Estimates, from a fitted model

# ML-estimated elastic stiffness constant C11 [GPa]; ML-estimated heat of formation [eV/at.]
Re0.7Os0.3 = 649 -0.11
Nb3Sn0.9Ge0.1 = 245 -0.18
SiRhW = 403 -0.49
Pd0.58Rh0.42 = 314 0.03
KPdCl3 = 25.3 -1.3
Ba3Li4Co2Cl14 = 44.1 -2.2
AsH3 = 9.9 0.13
Co0.7Cu0.3 = 260 0.04
Au2GaHoNi2 = 195 -0.52
Sr3Ga3CoSb5O21 = 164 -2.1
Co4Sb12Y = 183 -0.25
Mo2.7W0.3Sb7 = 178 -0.06
ordered In0.5Al0.5Rh = 265 -0.8
VCo2Hf2C (I4/mmm, tetragonal) = 323 -0.53
KCaF3 = 111 -3.7
Rb3RhBr6 (Fm-3m, cubic) = 24.0 -1.5
Ru0.8Al0.2 (Fm-3m, cubic) = 365 -0.15
SmCd20Co2 = 101 -0.05
Cu0.6Fe0.4 = 169 0.10
TmOs4P12 = 310 -0.62
ZrCu3 = 182 -0.17
In3Ga4As7 = 104 -0.34
F2 = 6.3 -0.22
TmSbO4 = 300 -2.7
Ga3P6OsRu2 = 252 -0.51
Mn0.729Sr1.701Fe0.47Ba0.12Al1.98Si3O12 = 188 -3.2
CeRu4In12 = 153 -0.26
La3Ga5O12 (Ia-3d, cubic) = 229 -2.9
Ti0.96V0.04O2 = 290 -3.2
Co0.0284Ni0.1136Cu2.9492S0.9088 = 148 -0.14
SmAl9Fe4Si6 (P4_2/nmc, tetragonal) = 250 -0.37
CdCl = 30.7 -1.0